crystal & symmetry & case & method & result \\
\hline
GaTiMo(PO$_4$)$_3$ & R3c, No. 161 & - & ML-r2SCAN+U & hole density of states mass 10 m_e \\
Ba6Sc2B4O15 & Cc & - & ML-r2SCAN & net magnetic moment 0.00 μB per atom \\
LaPd4Cu & P-6m2 & - & ML-r2SCAN & reflectance (650 nm) 59 % \\
Cu$_3$Re$_2$O$_{10}$ & P$\bar{1}$, No. 2 & - & ML-r2SCAN+U+rVV10 & lead of parallel spins over the best other order -8 meV per magnetic atom \\
La$_2$In$_3$Cu$_2$Rh$_2$ & Cmcm, No. 63 & - & ML-r2SCAN & cohesive energy 4.3 eV/atom \\
La2Mn2Cl7 & C2/m & - & ML-r2SCAN+U+rVV10 & predicted band gap with spin-orbit coupling 0.8 eV \\
La3Co4Y4 & Immm & neutral Y vacancy, Y-rich & ML-r2SCAN & change of net moment 0.5 μB \\
Cu$_2$HfO$_4$ & I$\bar{4}$2m, No. 121 & - & ML-r2SCAN+U & magnetisation 0.00 T \\
Cd2Te2O7 & Cm & at 300 K & ML-r2SCAN & lattice thermal conductivity in 100 nm grains 1.3 W/(m K) \\
rhombohedral Ba$_3$As$_2$O$_8$(01$\bar{1}$2)/cubic In$_2$O$_3$(100) heterojunction & - & - & ML-r2SCAN+rVV10 with HSE06 band edges & conduction offset (film less substrate) 3.2 eV \\
Al4In2As3P3 & P-4m2 & - & ML-r2SCAN & strongest infrared line 392 cm-1 \\
BaAg2(SeO3)2 & P-3 & - & ML-r2SCAN+rVV10 & hole mass (in the ab plane) 4 m_e \\